Estimates, from a fitted model

For each compound: ML-estimated bandgap [electron volts]; ML-estimated Debye temperature [K]
potassium thallium tin selenide K₂Tl₂SnSe₄: 1.8, 141
Sc₂S₀.₃Te₂.₇: 0.61, 238
yttrium aluminum phosphide Y₂Al₃P₅: 1.6, 407
H3 I1 O2 (#14): 3.3, 192
O4 P5 (#87): 3.0, 285
Cr1 P1 Se4 (#12): 1.0, 206
In₀.₀₂Sb₁.₉₈Te₃: 0.29, 161
In2 Pb1 Se6 Si1: 1.8, 178